Machine-learning estimates, not calculations

[ML-predicted HSE06] 4H-SiC (P63mc), Mn_i defect immediately neighbouring B occupying one Si site (remark: shallow levels aren't counted): energy of the +1/0 transition above the valence band top = 1.67 eV